Read every value below as a machine-learned estimate of what the stated method would give, not as a calculation or measurement. Some random noise has been added.

The estimated r²SCAN+rVV10 data give the relaxed film-substrate work of separation for the Cu(001)/SiO₂(101) (α-cristobalite type) junction incorporating 1.1e15 atoms/cm² of C (remark: this method failed a lab check: a work of adhesion's change between two substrates) as 0.23 J/m².
At the estimated HSE06 level, the binding energy (positive if they attract) (between neutral defects) for interstitial N complexed with interstitial Ag in cubic diamond (carbon) is 5.49 eV.
Applied to the Sc_Si–Sc_Si pair in Si, estimated HSE06 gives the complex binding energy (positive = bound) for neutral defects as 2.4 eV.
The estimated r²SCAN+rVV10 data give the relaxed work of adhesion for TiN(001) in contact with TaN(10-11) (ε-TaN type) across an interface containing F at a coverage of 0.33 ML (remark: this method has passed no lab check, and failed one on pairs that react) as 1.1 J/m².
For reference, the estimated HSE06 pairing energy for neutral pair from neutral constituents (positive = bound) for a vacancy on the Zr sublattice neighboring Cu substituting for Hf (V_Zr–Cu_Hf) in ordered Hf0.5Zr0.5O2 (Pc, alloy with ordered site occupancy) is about -0.22 eV.
The predicted E_bind for neutral defects (energy cost of separating the pair) for the Br-C pair (BrSi–CGe) in zinc-blende SiGe (long-range-ordered alloy), using estimated HSE06, is 1.6 eV.
In this work, the work of separation (relaxed separated slabs minus the joined interface, per unit area, with the impurity on its preferred side) for the Ru(0001)/BaO-terminated cubic perovskite-type BaZrO₃(001) interface with an amount of C equivalent to 0.18 ML (remark: this method failed a lab check: a work of adhesion's change between two substrates) at the estimated r²SCAN+rVV10 level is 1.1 J/m².
In the case of the Na_{i}–Pt_{i} pair in β-Si3N4 (No. 176), the binding energy (positive if they attract) (between neutral defects) from estimated HSE06 is about 1.42 eV.
Within estimated HSE06, the binding energy (positive if they attract) (between neutral defects) for an O(P)-Li(i) pair in zinc blende GaP (F-43m) comes to 0.2 eV.
For the relaxed separation work (lower of the values for leaving the impurity on the film or on the substrate) for an interface holding Si impurities at 1.2e15 cm⁻² between CuPd(110) and X1 oxyorthosilicate-type La₂SiO₅(-101) (remark: this method failed a lab check: a work of adhesion's change between two substrates), the estimated r²SCAN+rVV10 value is 0.7 J/m².
For the Br–P complex ($\mathrm{Br_{S}}$–$\mathrm{P_{W}}$) in tungstenite (tungsten disulphide) (P6$_{3}$/mmc, #194), we find the estimated HSE06 binding energy E$_{b}$ (neutral defects, positive = bound) to be 2.4 eV.
The estimated HSE06 number for the binding energy of the complex (energy released on pairing) for neutral defects of a Si dopant on an Al site adjacent to Nb in an interstitial position in theta-aluminum(III) oxide is about -0.1 eV.
Turning to CuAl2-type Ta₂Si(101) coated with Bi(0001), with 7.4e14 atoms/cm² of F at the boundary (remark: not checked against measurements), the estimated r2SCAN film-substrate work of separation (including relaxation, with the impurity remaining on the surface where it is more stable) amounts to 0.1 J/m².
Based on estimated HSE06, the pairing energy (> 0 is attractive) for neutral defects for a substitutional Co impurity adjacent to a substitutional H impurity in diamond-cubic germanium is estimated at 1.33 eV.
Going by estimated r2SCAN, the work of separation after relaxation for Bi(0001) on zircon-type YVO₄(100) with 2.00 ML of F between them (remark: not checked against measurements) should be 0.62 J/m².
For reference, the estimated HSE06 binding energy (energy cost of separating the pair) for neutral pair from neutral constituents for an antimony-for-nitrogen substitution adjacent to a selenium-for-nitrogen substitution in alpha-GaN is 0.2 eV.
